# Predictions of a model fitted to DFT for materials that may not exist

We ran ML-r²SCAN with HSE06 band edges on a native niobium interstitial (Nbᵢ) in NbLuS₄ (space group No. 88) (in the growth that favours it most) (remark: further charges may be stable) and found that its formation energy with Fermi level at valence band top (charge +2) is -0.32 eV.
We ran ML-r²SCAN on Zn₄Co₃ (space group No. 166) and found that its states at the Fermi level is 0.462 per eV per atom.